Estimates, from a fitted model

Columns: ML-estimated mean atomic volume [Å³]; ML-estimated melting point T_m [K]; ML-estimated formation enthalpy [eV per atom]; ML-estimated Debye temperature [kelvin]; ML-estimated thermal conductivity [W m⁻¹ K⁻¹]
BaCa2F6 = 15.40 1490 -4.2 393 3.1
SrGe2Ru2 = 19.16 1612 -0.52 290 18
K5Pr4Ti4O16F = 14.64 1752 -3.2 430 1.5
Dy2Mn6Ge3 = 16.63 1576 -0.46 347 3.4
RbGa2NiP3H4O14 = 11.02 1106 -2.1 467 2.0
KWOPO4Cl = 16.98 1055 -2.3 276 2.8
LiGa3Se5 = 23.9 1221 -0.9 244 2.6
Tb2CdSi4O12 = 12.68 1762 -3.2 475 2.3